A fitted model's guesses for known or invented materials

Within ML-r²SCAN shifted to the HSE06 gap, LiAcZn₂H₈ (P3̄, trigonal) is found to have a double refraction for 589 nm light of 0.0219.
In18H16S2 (P-1) was studied in ML-r²SCAN+rVV10 shifted to the HSE06 gap, where its double refraction for 589 nm light equals 0.58.
Within ML-r²SCAN shifted to the HSE06 gap, SrThF₆ (Fm3̄m, cubic) is found to have a double refraction for 589 nm light of 0.0052.
Within ML-r²SCAN shifted to the HSE06 gap, KPbBr₆ (P1̄, triclinic) is found to have a double refraction for 589 nm light of 0.89.
BaAl4Se7 (Pc) was studied in ML-r²SCAN+rVV10 shifted to the HSE06 gap, where its double refraction for 589 nm light equals 0.038.
SrCu4TiO(PO4)4 (P4212) was studied in ML-r²SCAN shifted to the HSE06 gap, where its double refraction for 589 nm light equals 0.045.
Within ML-r²SCAN shifted to the HSE06 gap, YInS₂ (P6₃/mmc, hexagonal) is found to have a double refraction for 589 nm light of 0.096.
Ba₂CaFe₆C₁₂O₃₆ (P1̄, triclinic) was studied in ML-r²SCAN+U shifted to the HSE06 gap, where its double refraction for 589 nm light equals 0.207.
ZnNbF₆ (Imm2, orthorhombic) was studied in ML-r²SCAN shifted to the HSE06 gap, where its double refraction for 589 nm light equals 0.0221.
FrHSe₂O₆F₂ (C2/c, monoclinic) was studied in ML-r²SCAN shifted to the HSE06 gap, where its double refraction for 589 nm light equals 0.084.
Within ML-r²SCAN+rVV10 shifted to the HSE06 gap, U2O3I4 (C2/m) is found to have a double refraction for 589 nm light of 0.62.
Within ML-r²SCAN+rVV10 shifted to the HSE06 gap, Li₄Sn₂Hg₂Te₇Se (C2, monoclinic) is found to have a double refraction for 589 nm light of 0.212.
Cd₅(PO₄)₃Cl (C2, monoclinic) was studied in ML-r²SCAN shifted to the HSE06 gap, where its double refraction for 589 nm light equals 0.0241.
Within ML-r²SCAN+rVV10 shifted to the HSE06 gap, C2H12Cl2N8O10Sr (P-1) is found to have a double refraction for 589 nm light of 0.106.
Within ML-r²SCAN+rVV10 shifted to the HSE06 gap, RbK₂InAs₂ (Pbcm, orthorhombic) is found to have a double refraction for 589 nm light of 0.43.
Rh2InSnO6 (R3) was studied in ML-r²SCAN+U shifted to the HSE06 gap, where its double refraction for 589 nm light equals 0.210.